Formula; Space group; Theory; Predicted minimum direct band gap [eV]
Cs8AlH2Br4Cl4; Cm; ML-hybrid DFT (HSE06); 3.01